# Approximate values from a learned model for materials that may not exist (not simulated directly)

Within an ML model of a dielectric-dependent hybrid + SOC, β-Al1.5In0.5O3/β-Al0.75Ga1.25O3 on β-AlGaO3(−201) (remark: this method failed a lab check) is found to have a conduction band offset (β-Al0.75Ga1.25O3 relative to β-Al1.5In0.5O3) of -0.31 eV. Within ML-r2SCAN, a TaB2 contact to Si (110) is found to have an interface energy E_int of 1.09 J/m^2. Ge0.6Al0.4O1.8 deposited on 3C-SiC was studied in ML-r²SCAN with hybrid band edges (remark: a learned potential made the glass; this method failed a lab check), where its ΔEc (Ge0.6Al0.4O1.8 relative to 3C-SiC) equals 1.11 eV. Within ML-r2SCAN, the Zr-Au-Ta compound Zr4AuTa3 (P4/mmm) is found to have a formation enthalpy of -0.08 eV atom⁻¹. Within ML-r²SCAN+rVV10, glassy As44Ge25In10S21 (remark: a learned potential made the glass) is found to have a density of 4.70 g cm⁻³. Within ML-r2SCAN, a dilute Ru impurity in alpha-aluminum is found to have an enthalpy of solution from the pure element of -1.84 eV. Ta4Al4FeOs3 (F-43m) was studied in ML-r2SCAN, where its modulus of elasticity in shear equals 110 GPa. Within ML-r2SCAN, BaEr2S4 (barium erbium sulfide) (Pnma) is found to have a formation enthalpy of -2.51 eV atom⁻¹. Ba2CrF6 (barium chromium fluoride) (P2_1/c) was studied in ML-r²SCAN+U, where its hole effective mass equals 37 m_e. Within ML-r2SCAN, an InBi contact to AlN (000-1) is found to have an interface energy E_int of 1.94 J/m^2. bilayer Sb2PO5(OH) was studied in ML-r²SCAN+rVV10 (remark: this method failed a lab check), where its separation work equals 0.318 J/m^2. Sc3RuZn2C (Fd-3m) was studied in ML-PBEsol, where its incompressibility equals 123 GPa.